Surrogate-model predictions

A complex of a B-on-Hf substitution and a Ta-on-Hf substitution in monoclinic HfO$_{2}$ was studied in surrogate DFT-HSE06, where its binding energy (positive if they attract) (B_Hf(0) + Ta_Hf(+1) → B_Hf–Ta_Hf(+1)) equals 0.3 eV.

A complex of a La-on-In substitution and a Se-on-O substitution in c-In$_{2}$O$_{3}$ was studied in ML-estimated DFT-HSE06, where its binding energy (positive if they attract) (Fermi level at the host's own trapped hole's level) equals 0.08 eV.

A complex of a Se-on-O substitution and a F interstitial defect in alpha-quartz SiO$_{2}$ was studied in ML-DFT-HSE06 (remark: shallow levels aren't counted), where its transition level below conduction band (+3/+2) equals 7.77 eV.

Within ML-predicted DFT-r2SCAN, V$_{\mathrm{Si}}$-mediated Fe$_{\mathrm{Si}}$ diffusion in 4H-SiC in P6$_{3}$mc (doubly positive) is found to have a migration barrier of 5.4 eV.